Estimates, from a fitted model

# ML-estimated volume per atom [Å³]; ML-estimated Young's modulus [GPa]
Cs3BaH5 28.0 20
Li6NbAs3O 16.18 71
BaDy2FeO5 [Pnma] 14.00 160
AgH$_6$C$_3$N$_2$F$_2$ 10.21 16
Cu$_3$NbS$_{2.6}$Se$_{1.4}$ [#215] 20.9 65
GeCoTm 17.01 160
RbH$_3$Hg [#152] 19.21 19
cadmium tin selenide (Cd$_4$SnSe$_6$) 27.5 40
MgBa$_2$SbO$_6$ 13.49 200
Mg$_7$O$_{12}$Br$_2$ [#174] 12.03 120
CuO2N4H8I2 12.68 18
Al(ClO3)3 14.04 38
Ce$_3$Cl$_2$Zn$_3$ 24.4 71
rubidium lithium aluminum fluoride (Rb$_2$LiAlF$_6$) 13.65 65
NdRu2P2 16.44 200
Ca$_4$Sr$_4$Si$_4$C$_4$ClO$_{28}$ 12.78 100